Estimates from a network trained on simulations for real and hypothetical materials.

We ran ML-r2SCAN+rVV10 with HSE06 band edges on a Sc_In center in InGaAs2 [P-4m2, #115] (remark: further charges may be stable) and found that its (1+/0) charge transition level above the VBM is 0.0 eV.